Formula; Space group; Case; Functional; Remark; Result
rhombohedral chromia (011̄2) with a tetragonal lithium hydroxide (001) overlayer; -; -; ML-r2SCAN+rVV10; this method failed a lab check; W_sep 0.96 J m-2
CuMg₂Pt₃Si₄; P6; -; ML-r2SCAN; -; predicted bandgap 0.00 eV
(011)-oriented AgRbS surface; Cmce; -; ML-r2SCAN; -; ionization potential (IP) 4.01 eV
AuLa₆N; R3̄; neutral N-site vacancy (V_N), N-rich conditions; ML-r2SCAN; -; formation energy E_f 3.54 eV
I4/m Ti5Te4(110) on I-42m Cu2HgGeS4(110); -; -; ML-r2SCAN+rVV10 with HSE06 band edges; this method failed a lab check; Schottky barrier to the conduction band 0.30 eV
a-SiO₂/a-HfO₂ heterostructure with a ternary oxide interlayer of 50 cation% Mg and 50 cation% P; -; -; ML-r2SCAN; "a learned potential made the glass; this method failed a lab check; the HfO2 is largely crystalline"; ΔVT -0.319 V
YZn11Ga; P-3c1; -; ML-r2SCAN; -; bulk modulus B0 92 GPa
(101)-oriented CaCrInSe₄ surface; Imma; -; ML-r2SCAN; -; surface energy per unit area 0.46 J m-2
Pnma BaH2(001) on I-4 ZnGa2Se4(001); -; -; ML-r2SCAN+rVV10 with HSE06 band edges; -; valence-band offset (BaH₂ minus ZnGa₂Se₄) -0.76 eV
AlCl₆Rb₃; Cmc2₁; -; ML-HSE06; -; predicted bandgap 6.00 eV
Mo₁₃P₂S₂₇; P3; -; ML-HSE06+D3; -; heat of formation -0.84 eV atom⁻¹
MoNi₄O₁₀S; P1̄; -; ML-r2SCAN+U; without LO-TO splitting; maximum zone-center phonon frequency (no LO-TO splitting) 1068 cm^-1